compound, symmetry, method, α_V/3 at room temperature (r2SCAN) [ppm/°C]
Cu3Y, #194, "ML-r2SCAN, quasi-harmonic to first order", 16